According to ML-r2SCAN+rVV10 with HSE06 band edges, Sc5Si3(10-10) deposited on Ag2ZnSiO4(010) (remark: this method failed a lab check) has an electron barrier of 0.1 eV.
According to ML-HSE06 hybrid DFT, Ba3V5ZnBi2O18 [P2] has a predicted band gap of 2.5 eV.
At the ML-r2SCAN+rVV10 level, TiAl(101)/Ti-terminated tetragonal perovskite-type PbTiO3(100) (remark: this method failed a lab check) shows a work of separation of 2.0 J/m².
At the ML-r2SCAN+rVV10 with HSE06 band edges level, HfB12(111) deposited on SiS2(100), lattice match 3 (remark: this method failed a lab check) shows an electron barrier of 1.6 eV.
At the ML-r2SCAN+rVV10 level, a film of Pt(111) on Ba5Sb4(100) (remark: this method failed a lab check) shows a work of separation of 2.5 J/m².
According to ML-r2SCAN+rVV10, strontium lanthanum selenide (Sr5LaSe6) [C2/m] has a bulk modulus of 51 GPa.
At the ML-r2SCAN+U level, the (013) facet of Ag2Cr2Cs3FrF12 [Pmmn] shows an ionization energy of 4.8 eV.
At the ML-r2SCAN+rVV10 level, V(110) on HfSi(111) (FeB structure) (remark: this method failed a lab check) shows a work of separation of 4.2 J/m².
At the ML-HSE06 hybrid DFT level, Sr8SiSnSe4 [Cc] shows a predicted band gap of 1.2 eV.
According to ML-r2SCAN meta-GGA, the (110) facet of iron niobium boride (Fe3Nb4B2) [Cmmm] has a work function of 4.0 eV.
According to ML-r2SCAN meta-GGA, Pd3Pb in contact with SiGe(110) has an interface energy of -0.5 J/m².
According to an ML model of a learned potential, amorphous Si58Al34Ta8 oxide has a density of 2.8 g/cm³.
At the ML-r2SCAN+rVV10 level, the Li-Ag-Sn compound Li6Ag2Sn [P-3m1] shows a predicted band gap of 0.0 eV.
According to ML-r2SCAN with HSE06 band edges, Hf3Ge2 in contact with InGaP2(001) (remark: this method failed a lab check) has an electron barrier of 0.8 eV.
According to ML-r2SCAN+rVV10, Zn(0001)/fluorite-type CaF2(110) (remark: this method failed a lab check) has a work of separation of 0.4 J/m².
According to ML-r2SCAN on a learned potential's paths, migration of the Al interstitial in titanium vanadium aluminum carbide (TiV2AlC2) [P-3m1] (path: the easiest) has a migration barrier of 0.2 eV.